interface of In$_{0.1875}$Al$_{0.3125}$Ga$_{0.5}$As with In$_{0.1875}$Al$_{0.0625}$Ga$_{0.75}$As$_{0.25}$P$_{0.75}$ on a (001) GaAs substrate; ML-HSE06 + spin-orbit coupling (remark: this method failed a lab check); hole barrier from the first layer into the second: 0.22 eV
Al0.125Ga0.875As/AlAs0.1875P0.8125 on GaAs(110); ML-HSE06 + spin-orbit coupling (remark: this method failed a lab check); hole barrier from the first layer into the second: 0.78 eV
interface of In$_{0.125}$Al$_{0.875}$As$_{0.25}$Sb$_{0.75}$ with Mg$_{0.5}$Cd$_{0.5}$S on a (001) GaP substrate; ML-HSE06 + spin-orbit coupling (remark: this method failed a lab check); hole barrier from the first layer into the second: 2.53 eV
interface of Ge$_{0.375}$Si$_{0.625}$ with Ge$_{0.6875}$Si$_{0.3125}$ on a (001) Si$_{0.75}$Ge$_{0.25}$ substrate; ML-HSE06 + spin-orbit coupling (remark: this method failed a lab check); hole barrier from the first layer into the second: -0.33 eV
interface of Ge$_{0.125}$Si$_{0.875}$ with Ge$_{0.4375}$Si$_{0.5625}$ on a (001) Si$_{0.625}$Ge$_{0.375}$ substrate; ML-HSE06 + spin-orbit coupling (remark: this method failed a lab check); hole barrier from the first layer into the second: -0.20 eV
interface of Al$_{0.3125}$Ga$_{0.6875}$As$_{0.875}$P$_{0.125}$ with Ga$_{0.8125}$Al$_{0.1875}$As on a (110) Ge substrate; ML-HSE06 + spin-orbit coupling (remark: this method failed a lab check); hole barrier from the first layer into the second: -0.11 eV
interface of Ge$_{0.59375}$Si$_{0.40625}$ with Ge on a (001) Si$_{0.21875}$Ge$_{0.78125}$ substrate; ML-HSE06 + spin-orbit coupling (remark: this method failed a lab check); hole barrier from the first layer into the second: -0.34 eV
interface of In$_{0.75}$Ga$_{0.25}$As$_{0.8125}$Sb$_{0.1875}$ with ZnTe$_{0.125}$Se$_{0.875}$ on a (110) InAs$_{0.625}$P$_{0.375}$ substrate; ML-HSE06 + spin-orbit coupling (remark: this method failed a lab check); hole barrier from the first layer into the second: 0.77 eV